Estimates, from a fitted model

For each compound: ML-estimated electronic permittivity; ML-estimated band gap E_g [electronvolts]; ML-estimated mean atomic volume [Å³]; ML-estimated melting point [K]
Al0.128La0.512In0.13Ga0.23N 6.6 2.64 14.90 1800
Al2Cs2P4Si 6.2 2.25 27.0 1500
NaO5PbTa 4.35 2.84 13.34 1500
LiDySe2 5.8 2.68 23.3 1700
In0.8Ga0.2Sb 15.1 0.24 32.9 820
Pd0.03Se2W0.97 12.5 1.52 20.3 1600
I3Mg4Nb5O18W 4.25 2.72 15.77 1500
AgMg6O8 3.55 2.42 10.14 2000
GdSbS2O 11.5 1.24 20.6 1400
scandium bromide 3.78 3.95 30.5 1000
In0.9Ca0.1As 11.8 0.61 27.5 1100
Fe0.64In0.117Al0.013Ga0.23N 9.4 0.93 11.60 1600
Pb0.7Sn0.3Te 37.2 0.12 32.7 1100
Al0.9In0.1N 4.34 4.96 10.90 2400
cesium magnesium fluoride 2.07 10.45 16.58 1100
platinum difluoride 3.77 2.64 13.64 1000
Sr0.5Ba0.5O 3.64 4.64 19.02 2300
Li0.3Na0.7I 3.23 5.62 31.8 780
Ag6Cs6Rb3Sb5 7.2 1.15 38.9 840
Dy2K2O6Si 3.11 5.62 14.90 1900
RuTe0.897S1.053 14.9 0.90 17.87 1700
CoHf6MoN11 8.4 1.25 12.04 2100
potassium thiogallate 4.07 3.65 24.9 1200
Se0.4S0.6 5.8 2.24 26.2 400
FeO8RbW2 3.50 2.52 17.19 1300
Zn0.8Mn0.2Se 6.0 2.79 23.3 1500
PSb 23.7 0.82 23.9 920
K0.02Rb0.98F 1.93 10.09 22.7 1000
Nd2O4Sr 4.17 4.87 15.91 2300
Er3Ho4O18Ta3 4.18 4.40 12.84 2400
Cs6Fe2O14Ru3Sb2 4.16 1.30 18.17 1300
F6GaTl 2.36 5.11 13.30 940